Machine-learning estimates, not calculations

* HfN(100) on a ZrSi2(021) substrate: ML-r²SCAN+rVV10 ideal work of separation (W_sep) 2.18 J m-2
* SrNbO3(010) on a LaSeF(10-10) substrate: ML-r²SCAN+rVV10 (remark: this method failed a lab check: work of separation) ideal work of separation (W_sep) 1.25 J m-2
* LaPt2(100) on a GaP(110) substrate: ML-r²SCAN+rVV10 (remark: this method failed a lab check: work of separation) ideal work of separation (W_sep) 1.92 J m-2
* AlAs(100) on a Ca2AsI(10-14) substrate: ML-r²SCAN+rVV10 ideal work of separation (W_sep) 0.9 J m-2